silicon zinc oxide glass (Si0.91Zn0.09O1.91)
functional: ML-r2SCAN+rVV10
remark: a learned potential made the glass
dens.: 2.37 g/cc

amorphous La29Zr28Hf26Co17 oxide
functional: ML-r2SCAN+rVV10
remark: a learned potential made the glass
dens.: 6.80 g/cc

amorphous In76Mg24 oxide
functional: ML-r2SCAN+rVV10
remark: a learned potential made the glass
dens.: 6.22 g/cc

amorphous Zr53Y29Si18 oxide
functional: ML-r2SCAN+rVV10
remark: a learned potential made the glass
dens.: 4.91 g/cc

zinc silicon oxide glass (Si/(Zn+Si) = 0.39)
functional: ML-r2SCAN+rVV10
remark: a learned potential made the glass
dens.: 4.02 g/cc

amorphous C61La39 oxide
functional: ML-r2SCAN+rVV10
remark: a learned potential made the glass
dens.: 4.76 g/cc

amorphous Co42B31Zr27
functional: ML-DFT (r2SCAN)
remark: a learned potential made the glass
dens.: 7.27 g/cc

amorphous Al64Si27Ba9 oxide
functional: ML-r2SCAN+rVV10
remark: a learned potential made the glass
dens.: 3.12 g/cc

amorphous Ge48Al32Hf20 oxide
functional: ML-r2SCAN+rVV10
remark: a learned potential made the glass
dens.: 5.05 g/cc

magnesium hafnium yttrium oxide glass (Hf/(Mg+Hf+Y) = 0.43, Y/(Mg+Hf+Y) = 0.14)
functional: ML-r2SCAN+rVV10
remark: a learned potential made the glass
dens.: 6.70 g/cc

Si-doped TiO2 glass (13 cation % Si)
functional: ML-r2SCAN+rVV10
remark: a learned potential made the glass
dens.: 3.66 g/cc

amorphous Sb43Ge25Se32
functional: ML-r2SCAN+rVV10
remark: a learned potential made the glass
dens.: 5.44 g/cc

Te-Si-Mg glass (14 at.% Si and 11 at.% Mg, balance Te)
functional: ML-r2SCAN+rVV10
remark: a learned potential made the glass
dens.: 4.92 g/cc

amorphous Zr60P29Ti11 oxide
functional: ML-r2SCAN+rVV10
remark: a learned potential made the glass
dens.: 4.31 g/cc

amorphous W56Y31Ni13 oxide
functional: ML-r2SCAN+rVV10
remark: a learned potential made the glass
dens.: 5.87 g/cc

zinc indium tungsten oxide glass (In/(Zn+In+W) = 0.15, W/(Zn+In+W) = 0.11)
functional: ML-r2SCAN+rVV10
remark: a learned potential made the glass
dens.: 6.18 g/cc

Ge-Te-S-Co glass (32 at.% Te, 15 at.% S and 12 at.% Co, balance Ge)
functional: ML-r2SCAN+rVV10
remark: a learned potential made the glass
dens.: 5.11 g/cc

S-Se-Ti glass (30 at.% Se and 18 at.% Ti, balance S)
functional: ML-r2SCAN+rVV10
remark: a learned potential made the glass
dens.: 3.22 g/cc

amorphous La36Zr23Y23Hf18 oxide
functional: ML-r2SCAN+rVV10
remark: a learned potential made the glass
dens.: 6.38 g/cc

amorphous Cu51Ta49 oxide
functional: ML-r2SCAN+rVV10
remark: a learned potential made the glass
dens.: 7.17 g/cc

silicon germanium phosphorus oxide glass (Ge/(Si+Ge+P) = 0.24, P/(Si+Ge+P) = 0.04)
functional: ML-r2SCAN+rVV10
remark: a learned potential made the glass
dens.: 2.59 g/cc

aluminum sodium oxide glass (Na/(Al+Na) = 0.42)
functional: ML-r2SCAN+rVV10
remark: a learned potential made the glass
dens.: 2.63 g/cc

Te-Si-B glass (18 at.% Si and 10 at.% B, balance Te)
functional: ML-r2SCAN+rVV10
remark: a learned potential made the glass
dens.: 4.71 g/cc

Te-Se-As glass (33 at.% Se and 26 at.% As, balance Te)
functional: ML-r2SCAN+rVV10
remark: a learned potential made the glass
dens.: 5.05 g/cc

glassy Fe-B (39 at.% B, balance Fe)
functional: ML-DFT (r2SCAN)
remark: a learned potential made the glass
dens.: 6.95 g/cc

SiYSrON glass (31 at.% Si, 6.8 at.% Y, 2.4 at.% Sr, 29.9 at.% O and 29.9 at.% N)
functional: ML-r2SCAN+rVV10
remark: a learned potential made the glass
dens.: 3.37 g/cc

silicon magnesium oxide glass (Si0.96Mg0.04O1.96)
functional: ML-r2SCAN+rVV10
remark: a learned potential made the glass
dens.: 2.24 g/cc

HfLaON glass (32.8 at.% Hf, 3.6 at.% La, 48.3 at.% O and 15.2 at.% N)
functional: ML-r2SCAN+rVV10
remark: a learned potential made the glass
dens.: 9.40 g/cc

B-Fe-Ta glass (35 at.% Fe and 13 at.% Ta, balance B)
functional: ML-DFT (r2SCAN)
remark: a learned potential made the glass
dens.: 8.78 g/cc

LaAlHfON glass (19.2 at.% La, 17.9 at.% Al, 5.5 at.% Hf, 39.1 at.% O and 18.4 at.% N)
functional: ML-r2SCAN+rVV10
remark: a learned potential made the glass
dens.: 5.69 g/cc

tantalum calcium silicon boron oxide glass (Ca/(Ta+Ca+Si+B) = 0.23, Si/(Ta+Ca+Si+B) = 0.21, B/(Ta+Ca+Si+B) = 0.17)
functional: ML-r2SCAN+rVV10
remark: a learned potential made the glass
dens.: 5.00 g/cc

Zr-doped SiO2 glass (16 cation % Zr)
functional: ML-r2SCAN+rVV10
remark: a learned potential made the glass
dens.: 2.62 g/cc